{"formula": "a-SiO2–crystalline NbAlC2 interface", "xc": "ML-r²SCAN", "remark": "a learned potential made the glass", "unrelaxed W_ad [J/m2]": 1.64}
{"formula": "glassy Si0.56Al0.44O1.166N0.41", "xc": "an ML model of a learned potential", "specific mass [g/cm³]": 2.71}
{"formula": "Be4N3Zn (0001)", "sg": "P6_3/mmc, no. 194", "xc": "ML-r²SCAN", "specific surface energy [J/m2]": 0.81}
{"formula": "amorphous SiO2/HfO2 stack with an oxide layer whose cations are 75% zirconium and 25% neodymium", "xc": "ML-r²SCAN", "remark": "a learned potential made the glass; this method failed a lab check; the HfO2 is largely crystalline", "gate threshold voltage shift [V]": -0.225}
{"formula": "amorphous Ge34Se6Te60", "xc": "ML-r2SCAN+rVV10", "remark": "a learned potential made the glass", "gravimetric density [g/cm³]": 5.34}
{"formula": "CdMg2Te5Zn2", "sg": "I-4m2, no. 119", "case": "Br(Te) defect", "xc": "ML-r2SCAN+rVV10 with HSE06 band edges", "remark": "further charges may be stable", "acceptor level (0/1-) above E_v [eV]": 2.15}
{"formula": "TiNF", "sg": "P4/nmm", "case": "(103) surface, from the bulk band edges", "xc": "ML-HSE", "ionization potential (IP) [eV]": 6.63}
{"formula": "lead antimonate", "sg": "Ima2, no. 46", "case": "temperature: 300 K", "xc": "ML-r²SCAN", "isotopically pure κ_ph [W m⁻¹ K⁻¹]": 1.53}
{"formula": "Na4Si3B3O12I", "sg": "P-43n", "xc": "ML-r2SCAN+rVV10", "electron effective mass [m0]": 0.49}
{"formula": "a-HfO2–crystalline V3HfN4 interface, with 7 O/nm² at the interface", "xc": "ML-r²SCAN", "remark": "a learned potential made the glass; this method failed a lab check", "effective work function (EWF) [eV]": 5.19}
{"formula": "Al2O4Pt (100)", "sg": "I-42d, no. 122", "xc": "ML-r²SCAN", "ionization potential (IP) [eV]": 5.76}
{"formula": "NaSbO3/K0.5Ag0.5Ta0.5Nb0.5O3 on BaTiO3(001)", "xc": "an ML model of a dielectric-dependent hybrid + spin-orbit coupling", "remark": "this method failed a lab check", "valence band offset ΔE_v (positive if lower in K0.5Ag0.5Ta0.5Nb0.5O3) [eV]": -0.80}
{"formula": "R-3c Ti2O3(11-20) on Pa-3 MgTe2(100)", "xc": "ML-r2SCAN+rVV10", "remark": "this method failed a lab check", "W_sep [J/m2]": 0.98}
{"formula": "AuC7Ga2Sn4Ti10V2", "sg": "P4/mmm, no. 123", "xc": "ML-GGA-PBEsol", "bulk modulus B_0 [GPa]": 153}
{"formula": "AlAs0.875P0.125/In0.0625Al0.9375As0.125P0.875 heterostructure, strained to GaAs (001)", "xc": "ML-HSE06 + spin-orbit coupling", "remark": "this method failed a lab check", "conduction band offset ΔE_c (positive if lower in AlAs0.875P0.125) [eV]": -0.29}
{"formula": "I7LiSe", "sg": "Pc, no. 7", "xc": "ML-HSEsol", "heat of formation [eV/atom]": -0.26}
{"formula": "arsenic telluride", "sg": "P2_1/c, no. 14", "case": "Li(i) defect", "xc": "an ML model of the study of a defect (r2SCAN+rVV10, against HSE06's band edges)", "remark": "further charges may be stable", "E_form (mid-gap Fermi level, growth conditions favoring the defect) [eV]": 0.59}
{"formula": "AgAl6Ba4ScTe8", "sg": "P-4m2, no. 115", "xc": "ML-r²SCAN", "predicted band gap [eV]": 0.00}
{"formula": "I41/amd Mo2N(001) on C2/m In2Si2O7(110)", "xc": "ML-r2SCAN+rVV10", "remark": "this method failed a lab check", "W_sep [J/m2]": 2.03}
{"formula": "F6Li2W", "sg": "P4_2/mnm, no. 136", "xc": "ML-HSE", "predicted band gap [eV]": 2.11}
{"formula": "GaP/In0.0625Al0.25Ga0.6875As heterostructure, strained to GaP (001)", "xc": "ML-HSE06 + spin-orbit coupling", "remark": "this method failed a lab check", "conduction band offset ΔE_c (positive if lower in GaP) [eV]": -0.13}
{"formula": "GaN–a-Ca0.9Hf0.1O1.1 interface", "xc": "ML-r2SCAN with hybrid band edges", "remark": "a learned potential made the glass; this method failed a lab check", "conduction-edge offset (Ca0.9Hf0.1O1.1 relative to GaN) [eV]": 1.15}
{"formula": "Cu3LiO6Zr2 (201)", "sg": "C2/m, no. 12", "case": "from the bulk band edges", "xc": "ML-r²SCAN", "ionization potential (IP) [eV]": 4.96}
{"formula": "Hf2PdZn", "sg": "Fm-3m, no. 225", "xc": "ML-r²SCAN", "predicted band gap [eV]": 0.00}